Surrogate-model predictions

Pm3̄m BaZrO₃ (100) with a Pm3̄m CuAu₃ (100) overlayer | estimated r2SCAN+rVV10 (remark: this method failed a lab check: work of separation) | work of separation: 1.5 J/m²
P6/mmm NbB2(10-11) on P4/mbm V3B2(100) | estimated r2SCAN+rVV10 | work of separation: 4.4 J/m²
P6̄2m CaAgP (101̄0) with a R3̄m RbHoS₂ (0001) overlayer | estimated r2SCAN+rVV10 | work of separation: 1.1 J/m²
Fm3̄m Al (110) with an I4/mcm W₂B (001) overlayer | estimated r2SCAN+rVV10 | work of separation: 3.9 J/m²